# Predictions of a model fitted to DFT for materials that may not exist (not simulated directly)

Crystal & Space group & Theory & Ferromagnetic stabilization energy relative to the lowest competing magnetic order [meV per magnetic atom] \\
\hline
Ag4Co2Mo3O14 & R3m & ML-r2SCAN+U & -7 \\